Estimates for ideal, clean interfaces

Calculations on a LaCuOS(101) (P4/nmm)/PbCl2(101) (Pnma) junction with ML-estimated r²SCAN+rVV10 yield a work per unit area to separate the interface into two free surfaces of 0.75 J/m². With ML-estimated r²SCAN+rVV10, we obtain for I41md NbP(001) on P41212 SiO2(100) (remark: this method failed a lab check: work of separation) a work per unit area to separate the interface into two free surfaces of 2.94 J/m². Calculations on a Bi2GeO5(110) (Cmc21)/LaSeF(10-12) (P63/mmc) junction with ML-estimated r²SCAN+rVV10 yield a work per unit area to separate the interface into two free surfaces of 1.53 J/m². Calculations on an YB12(110) (Fm-3m)/CsS(101) (Immm) junction with ML-estimated r²SCAN+rVV10 (remark: this method failed a lab check: work of separation) yield a work per unit area to separate the interface into two free surfaces of 0.88 J/m². With ML-estimated r²SCAN+rVV10, we obtain for an YB4(100) (P4/mbm)/ZnF2(100) (P42/mnm) junction (remark: this method failed a lab check: work of separation) a work per unit area to separate the interface into two free surfaces of 1.23 J/m². Calculations on a GdScO3(100) (Pnma)/CdTe(110) (F-43m) junction with ML-estimated r²SCAN+rVV10 yield a work per unit area to separate the interface into two free surfaces of 0.45 J/m². Calculations on Ca(111)/β-silicon nitride-structured Si3N4(0001) with ML-estimated r²SCAN+rVV10 (remark: this method failed its lab check) yield a reversible work per unit area to separate the interface into two free surfaces of 2.42 J/m². Calculations on P63/mmc V2AlC(0001) on I4/mcm Ba3SiO5(112) with ML-estimated r²SCAN+rVV10 (remark: this method failed a lab check: work of separation) yield a work per unit area to separate the interface into two free surfaces of 0.84 J/m². With ML-estimated r²SCAN+rVV10, we obtain for a W(100) (Im-3m)/BaO(100) (Fm-3m) junction (remark: this method failed a lab check: work of separation) a work per unit area to separate the interface into two free surfaces of 1.52 J/m². With ML-estimated r²SCAN+rVV10, we obtain for P4/mbm Hf3Si2(100) on I4/m Nb5Te4(110) a work per unit area to separate the interface into two free surfaces of 2.53 J/m². With ML-estimated r²SCAN+rVV10, we obtain for a LiPd(10-10) (P-6m2)/Cs2S(001) (Pnma) junction (remark: this method failed a lab check: work of separation) a work per unit area to separate the interface into two free surfaces of 1.01 J/m². Calculations on an YSi(010) (Cmcm)/Ti2N(110) (P42/mnm) junction with ML-estimated r²SCAN+rVV10 yield a work per unit area to separate the interface into two free surfaces of 2.04 J/m². Calculations on a BaSnO3(100) (Pm-3m)/ThS2(100) (Pnma) junction with ML-estimated r²SCAN+rVV10 yield a work per unit area to separate the interface into two free surfaces of 1.42 J/m². Calculations on P63/mmc Zr(0001) on Fm-3m Co2FeAl(110) with ML-estimated r²SCAN+rVV10 yield a work per unit area to separate the interface into two free surfaces of 4.17 J/m². With ML-estimated r²SCAN+rVV10, we obtain for Fd-3m Pd13Te3(111) on Pm-3m TbMg(111) a work per unit area to separate the interface into two free surfaces of 3.91 J/m². Calculations on a Ti5Si4(001) (P41212)/SrCaSi(100) (Pnma) junction with ML-estimated r²SCAN+rVV10 (remark: this method failed a lab check: work of separation) yield a work per unit area to separate the interface into two free surfaces of 1.81 J/m². Calculations on a V6Si5(010) (Ibam)/Gd2BiO2(001) (I4/mmm) junction with ML-estimated r²SCAN+rVV10 yield a work per unit area to separate the interface into two free surfaces of 2.41 J/m². With ML-estimated r²SCAN+rVV10, we obtain for P63/mmc Ta2AlC(0001) on Fd-3m ScNi2(100) a work per unit area to separate the interface into two free surfaces of 4.5 J/m². Calculations on a Fe3Al(110) (Fm-3m)/Bi2O2Se(103) (I4/mmm) junction with ML-estimated r²SCAN+rVV10 (remark: this method failed a lab check: work of separation) yield a work per unit area to separate the interface into two free surfaces of 2.03 J/m². Calculations on P63/mmc Er(10-10) on R-3 ScCl3(0001) with ML-estimated r²SCAN+rVV10 (remark: this method failed a lab check: work of separation) yield a work per unit area to separate the interface into two free surfaces of 0.73 J/m². With ML-estimated r²SCAN+rVV10, we obtain for R-3c LaCuO3(11-20) on Pnma IrSi(101) a work per unit area to separate the interface into two free surfaces of 3.45 J/m². With ML-estimated r²SCAN+rVV10, we obtain for an YPt3(100) (Pm-3m)/InS(010) (Pnnm) junction (remark: this method failed a lab check: work of separation) a work per unit area to separate the interface into two free surfaces of 2.26 J/m². Calculations on a HfN(100) (Fm-3m)/NiGe(101) (Pnma) junction with ML-estimated r²SCAN+rVV10 yield a work per unit area to separate the interface into two free surfaces of 2.8 J/m². With ML-estimated r²SCAN+rVV10, we obtain for a LuRh2(111) (Fd-3m)/VRh3(111) (Pm-3m) junction a work per unit area to separate the interface into two free surfaces of 4.65 J/m².